Values estimated by a neural network for real and hypothetical materials:

| Formula | Space group | System | Functional | Formation energy of a close antisite pair [eV] |
|---|---|---|---|---|
| monoclinic SrBi2NiSe5 | P2_1/c | Bi and Ni on each other's sites, charge: 0 | ML-r2SCAN meta-GGA | 1.33 |